Estimates for ideal, clean interfaces

ML-predicted r2SCAN+rVV10 gives Pn-3m Ag2O(110) on Pmn21 AgCd2GaS4(100) a work of separation of 1.1 J/m². ML-predicted r2SCAN+rVV10 gives the Cu(001)/Mo2N(101) interface (remark: this method has passed no lab check, and failed one on pairs that react) a work of separation of 3.1 J/m². ML-predicted r2SCAN+rVV10 predicts that Fm-3m Ni(111) on C2/m SrBi2O4(100) (remark: this method failed a lab check: work of separation) has a work of separation of 0.9 J/m². ML-predicted r2SCAN+rVV10 gives Fm-3m Co2FeAl(100) grown on I4_1/a SrMoO4(001) (remark: this method failed a lab check: work of separation) a work of separation of 1.3 J/m². ML-predicted r2SCAN+rVV10 gives Pnma PtGe(101) on R-3m Sb2Te2Se(0001) (remark: this method failed a lab check: work of separation) a work of separation of 0.8 J/m². ML-predicted r2SCAN+rVV10 gives Fm-3m Au(100) grown on Pm-3m Cu3Au(100) a work of separation of 3.3 J/m². ML-predicted r2SCAN+rVV10 gives I4/mmm Gd2BiO2(001) on I4/mmm La2BiO2(103) a work of separation of 1.7 J/m². ML-predicted r2SCAN+rVV10 predicts that Im-3m Fe(100) on P4132 Nb3Al2C(100) has a work of separation of 3.7 J/m². ML-predicted r2SCAN+rVV10 predicts that Pmmn TaNi3(001) grown on P6_3/mmc WSe2(0001) (remark: this method failed a lab check: work of separation) has a work of separation of 1.2 J/m². ML-predicted r2SCAN+rVV10 gives P63/mmc InSe(0001) on Pmc21 ScAlN2(010) [wurtzite (10-10)] a work of separation of 0.7 J/m². ML-predicted r2SCAN+rVV10 gives P6_3/mmc Nb2GaC(0001) grown on Fd-3m LaRh2(111) a work of separation of 3.4 J/m². ML-predicted r2SCAN+rVV10 gives the AgMg(110)/AlN(10−10) interface (remark: this method failed its lab check) a work of separation of 1.8 J/m². ML-predicted r2SCAN+rVV10 predicts that P-3m1 Ag2F(01-11) grown on Pm-3m KHgF3(110) (remark: this method failed a lab check: work of separation) has a work of separation of 0.9 J/m². ML-predicted r2SCAN+rVV10 gives Fm-3m Rh(100) grown on R3c LiTaO3(11-20) (remark: this method failed a lab check: work of separation) a work of separation of 1.7 J/m². ML-predicted r2SCAN+rVV10 predicts that Fd-3m ZrW2(100) grown on Fm-3m Co2MnSi(110) has a work of separation of 4.3 J/m². ML-predicted r2SCAN+rVV10 predicts that I4/mcm Ta5Ge3(110) on I4/mmm TiGa3(101) has a work of separation of 4 J/m².